Estimated by a model fitted to DFT

{"formula": "RbLaS2(0001) on CaMg2Bi2(0001)", "xc": "ML-r²SCAN+rVV10", "ideal work of separation (W_sep) [J/m^2]": 0.19}
{"formula": "Pd3S(111) on Ca2AsI(0001)", "xc": "ML-r²SCAN+rVV10", "remark": "this method failed a lab check: work of separation", "ideal work of separation (W_sep) [J/m^2]": 0.81}
{"formula": "TaN(10-10) [P-62m] on ScPO4(100)", "xc": "ML-r²SCAN+rVV10", "remark": "this method failed a lab check: work of separation", "ideal work of separation (W_sep) [J/m^2]": 1.35}
{"formula": "Fm-3m TiN(100) on Fd-3m HfW2(100)", "xc": "ML-r²SCAN+rVV10", "ideal work of separation (W_sep) [J/m^2]": 2.69}
{"formula": "TiSi2(010) [Cmcm] on Pd(110)", "xc": "ML-r²SCAN+rVV10", "ideal work of separation (W_sep) [J/m^2]": 4.42}
{"formula": "Fe3Si(111) on Ni3N(0001)", "xc": "ML-r²SCAN+rVV10", "ideal work of separation (W_sep) [J/m^2]": 4.64}
{"formula": "P-6m2 LiPd(10-10) on R-3c Zr3O(10-11)", "xc": "ML-r²SCAN+rVV10", "ideal work of separation (W_sep) [J/m^2]": 3.14}
{"formula": "TiN(001) on Ca-ended CaSnO3(010) (orthorhombic perovskite structure)", "xc": "ML-r²SCAN+rVV10", "remark": "this method failed a lab check: a work of adhesion's change between two substrates", "separation work [J/m^2]": 1.39}
{"formula": "BaZrO3(100) on AlGaAs2(001) [zincblende (100)]", "xc": "ML-r²SCAN+rVV10", "ideal work of separation (W_sep) [J/m^2]": 1.29}
{"formula": "Ti5Se4(110) on Rb2SnCl6(100)", "xc": "ML-r²SCAN+rVV10", "remark": "this method failed a lab check: work of separation", "ideal work of separation (W_sep) [J/m^2]": 0.37}
{"formula": "Pt(100) on MnF2(101)", "xc": "ML-r²SCAN+rVV10", "remark": "this method failed a lab check: work of separation", "ideal work of separation (W_sep) [J/m^2]": 0.71}
{"formula": "TaB2(10-11) on HoTl(110)", "xc": "ML-r²SCAN+rVV10", "ideal work of separation (W_sep) [J/m^2]": 2.47}